Estimated by a model fitted to DFT

## monoclinic HfO2 (space group P21/c), Mn on Hf's site next to interstitial Be
ML-estimated hybrid DFT (HSE06) results
remark: shallow levels aren't counted
trap level Et − Ev (3-/-): 5.19 eV